Machine-learning estimates, not calculations

| formula | method | work of separation [J/m^2] |
|---|---|---|
| orthorhombic NbB(001)/hexagonal WC(10-11) interface | ML-estimated r2SCAN+rVV10 | 4.39 |
| cubic LiTl(111)/cubic AuZn(100) interface | ML-estimated r2SCAN+rVV10 | 1.91 |